W4OsTe11O48 (Cmc21, orthorhombic) by ML-r2SCAN → effective mass (holes) 7.6 m₀
ZnGaAlTeSe3 (P1) by ML-r2SCAN+rVV10 → effective mass (holes) 0.70 m₀
TaRhO4 (I41md, tetragonal) by ML-r2SCAN+rVV10 → effective mass (holes) 2.04 m₀
NbIn2ScO6 (R3, rhombohedral) by ML-r2SCAN+U → effective mass (holes) 2.21 m₀
ZnLaSbO (P4/nmm, tetragonal) by ML-r2SCAN → effective mass (holes) 0.34 m₀
TlRbF4 (Pbcm, orthorhombic) by ML-r2SCAN → effective mass (holes) 6.4 m₀
RhTcTiGe (F-43m, cubic) by ML-r2SCAN → effective mass (holes) 0.210 m₀
TiNb3P6O24 (P1, triclinic) by ML-r2SCAN+U → effective mass (holes) 19.2 m₀
PaBa2Li2S5 (C2/m, monoclinic) by ML-r2SCAN → effective mass (holes) 23.7 m₀
Sr2PH (P-421m, tetragonal) by ML-r2SCAN → effective mass (holes) 1.45 m₀
Ta2PbO6 (P-3m1, trigonal) by ML-r2SCAN → effective mass (holes) 1.02 m₀
Cu2Sr3O5 (Immm, orthorhombic) by ML-r2SCAN → effective mass (holes) 0.94 m₀